Rough figures, taken from calculations and perturbed at random

Formula & Symmetry & Case & Theory & Remark & Result \\
\hline
4H-SiC & - & vacancy left by a missing Si atom in the first coordination shell of the Cl-on-C substitution & approximate HSE06 & - & +2/+1 level, VBM-referenced 1.33 eV \\
alpha-Al2O3 & R-3c & substitutional Hf on the Al site and C substituting for O on neighbouring sites & approximate HSE06 & - & (+3/+2) level measured from the valence band maximum 3.01 eV \\
monoclinic ZrO2 & - & substitutional Ga on the Zr site next to Ge substituting for Zr & approximate HSE06 & - & E(-1/-3) − E_VBM 4 eV \\
cubic BAs & F-43m & nearest-neighbor pair of a vacancy on the B site and Si at an As site & approximate HSE06 & - & location of ε(0/-1) above the valence band edge 0.66 eV \\
CuAu-type InGaAs2 & - & substitutional Si on the In site directly beside a vacancy left by a missing Ga atom, an ordered alloy & approximate HSE06 & Si_In–v_Ga(0) may not be converged; Si_In–v_Ga can rearrange into a lower defect & thermodynamic 0/-1 level above the valence band -0.02 eV \\
wurtzite GaN & P63mc & substitutional Ge on the Ga site paired with Mn substituting for Ga at nearest-neighbour distance & approximate HSE06 & - & ε(+1/0) − E_V 1.66 eV \\
Hf0.5Zr0.5O2 in hafnia's polar orthorhombic form, with Hf and Zr in alternate (001) planes & - & F on the O sublattice and substitutional N on the O site on neighbouring sites & approximate HSE06 & the host may rearrange around F_O–N_O(+6); F_O–N_O(+6) may not be converged & +6/+4 level, VBM-referenced 0.86 eV \\
monoclinic HfO2 & - & Mg on Hf's site next to W on Hf's site & approximate HSE06 & - & ε(-1/-2) above the valence band maximum 4.15 eV \\
rock-salt MgO & - & Al on Mg's site next to B on Mg's site & approximate HSE06 & Al_Mg–B_Mg(-1) has rearranged away from the named sites; Al_Mg–B_Mg(-3) can rearrange into a lower defect; Al_Mg–B_Mg(-3) has rearranged away from the named sites; the host may rearrange around Al_Mg–B_Mg(-3); some electrons of Al_Mg–B_Mg(-3) may be the host's own; Al_Mg–B_Mg can rearrange into a lower defect & thermodynamic charge transition level (-1/-3) from the valence band 6 eV \\
zinc-blende GaSb & F-43m & nearest-neighbour pair of substitutional Be on the Ga site and a single Ga atom replacing Sb & approximate HSE06 & - & -1/-3 level, VBM-referenced 0.8 eV \\
cuprite Cu2O & - & N_O-N_O complex & approximate HSE06 & - & transition level above valence band (+1/0) 0.26 eV \\
wurtzite ZnO & - & Li_Zn-Li_Zn complex & approximate HSE06 & - & transition level above valence band (0/-1) 0.31 eV \\